Surrogate-model predictions

crystal  case  theory  remark  location of ε(+2/+1) above the valence band edge [eV]
m-HfO2  Cu_i defect and a single Ta atom replacing Hf on neighbouring sites  surrogate HSE06  shallow levels aren't counted  4.17